Rough figures, taken from calculations and perturbed at random.

Estimated GB segregation energy E_seg per defect for a Σ3(111) grain boundary in Mo with C in hole 1 (approximate r2SCAN): about -2.22 eV.
Here the E_bind ((Ge(Al)-Si(Al)) (q = +2) from Ge(Al) (q = +1) + Si(Al) (q = +1), > 0 is attractive) for a silicon-for-aluminum substitution paired with a germanium-for-aluminum substitution in wurtzite aluminum nitride (P6_3mc) is given by approximate HSE06 as about -0.73 eV.
We consider the interface of β-Al0.25In0.25Ga1.5O3 with β-Ga1.75Al0.25O3, strained to β-Ga2O3 (010) (remark: this method failed a lab check: barrier for holes), for which the approximate dielectric-dependent hybrid with spin–orbit coupling Ev(β-Al0.25In0.25Ga1.5O3) - Ev(β-Al0.25Ga1.75O3) is about -0.22 eV.
The approximate HSE06 number for the metastable (0/1+) charge transition level below the CBM of interstitial H in ZrSiO4 (I41/amd) is 0.9 eV.
With approximate r2SCAN, the vacancy formation energy for platinum-vacancy-assisted migration of platinum-site copper in fcc platinum is about 0.7 eV.
In this work, the interface segregation energy E_seg with respect to bulk Si for the Si0.5Ge0.5/Si(111) interface containing F interstitials (0.65×10¹⁴ per cm²) (remark: the alloy is an ordered stand-in) at the approximate r2SCAN level is 0.0 eV.
Entry for a Σ = 19 (331) grain boundary in Rh with S inserted into cavity 1: approximate HSE06 (Ansatz, on a learned potential's structure, mesh ang: 20) GB segregation energy E_seg per defect = -1.5 eV.
For layered LiNbO2(0001) deposited on ilmenite-type CaSnO3(0001), we find the approximate r²SCAN+rVV10 with HSE06 band edges Ev(LiNbO2) - Ev(CaSnO3) to be 4.54 eV.
Property: Ev(Al0.75Ga0.25As0.3125Sb0.6875) - Ev(Al0.25Ga0.75Sb); system: Al0.75Ga0.25As0.3125Sb0.6875/Al0.25Ga0.75Sb on GaSb(001); approximate HSE06 with spin–orbit coupling value: about 0.02 eV.
Method: approximate r²SCAN+rVV10 with HSE06 band edges; property: Ev(PtTeSe) - Ev(MoTeSe); structure: monolayer MoTeSe stacked on monolayer PtTeSe (remark: this method failed a lab check: barrier for holes); value: about 0.18 eV.
The GB segregation energy E_seg per defect obtained with approximate r²SCAN (Ansatz, on a learned potential's structure, mesh ang: 32) for a (11-24) GB in Ru with C inserted in interstice 2 is about -1.3 eV.
The predicted Ev(WSSe) - Ev(ZrSeS) for monolayer ZrSeS stacked on monolayer WSSe (remark: this method failed a lab check: barrier for holes), using approximate r²SCAN+rVV10 with HSE06 band edges, is about 0.6 eV.
Approximate HSE06 with spin–orbit coupling Ev(In0.9375Al0.0625P) - Ev(In0.875Ga0.125As) for the interface of Al0.0625In0.9375P with Ga0.125In0.875As, strained to InP (001): -0.79 eV.
The approximate HSE06 data give the (2+/4+) charge transition level above the VBM for a titanium-for-zirconium substitution paired with a carbon-for-oxygen substitution in monoclinic zirconium dioxide (P2_1/c) as 2.73 eV.
The approximate HSE06 with spin–orbit coupling prediction for the Ec(Al0.625Ga0.375N) - Ec(Al0.25Ga0.75N) of Al0.25Ga0.75N/Al0.625Ga0.375N on GaN(0001) is about 0.5 eV.
